Learned estimates of DFT results for possibly hypothetical materials (not calculations)

BaO2 (Pna21) / ML-DFT (r2SCAN) / static dielectric constant 13